# Learned estimates of DFT results (not first-principles results)

1L MoTe2 on a 1T-TaS2 electrode by ML-r2SCAN+rVV10 with HSE06 band edges (remark: this method failed a lab check) => electron barrier height 1.16 eV
1L PtS2 on a Ti2CCl2 electrode by ML-r2SCAN+rVV10 with HSE06 band edges (remark: this method failed a lab check) => electron barrier height 0.49 eV
1L PbI2 on a NiAl(110) electrode by ML-r2SCAN+rVV10 with HSE06 band edges (remark: this method failed a lab check) => electron barrier height 0.47 eV
1L h-BN on a Ru(11-20) electrode by ML-r2SCAN+rVV10 with HSE06 band edges (remark: this method failed a lab check) => electron barrier height 2.25 eV
1L GaSe on a NbN(100) electrode by ML-r2SCAN+rVV10 with HSE06 band edges (remark: this method failed a lab check) => electron barrier height 0.38 eV
1L arsenene on a Cu3Au(111) electrode by ML-r2SCAN+rVV10 with HSE06 band edges (remark: this method failed a lab check) => electron barrier height 0.66 eV
monolayer Bi2Se3 on Al(110) by ML-r2SCAN+rVV10 with HSE06 band edges (remark: this method failed a lab check) => electron barrier height -0.85 eV
1L BiOCl on a PtTe electrode by ML-r2SCAN+rVV10 with HSE06 band edges (remark: this method failed a lab check) => electron barrier height 0.15 eV
1L α-In2Se3 (octahedral In down) on a Mg(10-10) electrode by ML-r2SCAN+rVV10 with HSE06 band edges (remark: this method failed a lab check) => electron barrier height -0.41 eV
1L antimonene on a Cr(110) electrode by ML-r2SCAN+rVV10 with HSE06 band edges (remark: this method failed a lab check) => electron barrier height 0.82 eV
1L HfS2 on a ZrC(100) electrode by ML-r2SCAN+rVV10 with HSE06 band edges (remark: this method failed a lab check) => electron barrier height 0.22 eV
1L HfS2 on a HfSiS electrode by ML-r2SCAN+rVV10 with HSE06 band edges (remark: this method failed a lab check) => electron barrier height 0.25 eV
monolayer BiOBr on NbSe2 by ML-r2SCAN+rVV10 with HSE06 band edges (remark: this method failed a lab check) => electron barrier height 0.87 eV
1L Bi2Se3 on a RhTe2 electrode by ML-r2SCAN+rVV10 with HSE06 band edges (remark: this method failed a lab check) => electron barrier height -0.38 eV
1L GaS on a ZrN(100) electrode by ML-r2SCAN+rVV10 with HSE06 band edges (remark: this method failed a lab check) => electron barrier height 0.43 eV
1L GaS on a CoSi2(110) electrode by ML-r2SCAN+rVV10 with HSE06 band edges (remark: this method failed a lab check) => electron barrier height 0.76 eV
1L HfSe2 on an AuIn2(111) electrode by ML-r2SCAN+rVV10 with HSE06 band edges (remark: this method failed a lab check) => electron barrier height 0.21 eV
1L WSe2 on a Fe(110) electrode by ML-r2SCAN+rVV10 with HSE06 band edges (remark: this method failed a lab check) => electron barrier height 0.79 eV
monolayer WSSe (Se side down) on graphite by ML-r2SCAN+rVV10 with HSE06 band edges (remark: this method failed a lab check) => electron barrier height 1.21 eV
1L GeSe on an In(001) electrode by ML-r2SCAN+rVV10 with HSE06 band edges (remark: this method failed a lab check) => electron barrier height 0.75 eV
1L GaSe on a Ru(0001) electrode by ML-r2SCAN+rVV10 with HSE06 band edges (remark: this method failed a lab check) => electron barrier height 0.90 eV
1L Bi2Se3 on a RuO2(110) electrode by ML-r2SCAN+rVV10 with HSE06 band edges (remark: this method failed a lab check) => electron barrier height -0.09 eV
monolayer SnS on HfN(100) by ML-r2SCAN+rVV10 with HSE06 band edges (remark: this method failed a lab check) => electron barrier height 0.52 eV
1L WS2 on an In(101) electrode by ML-r2SCAN+rVV10 with HSE06 band edges (remark: this method failed a lab check) => electron barrier height 0.35 eV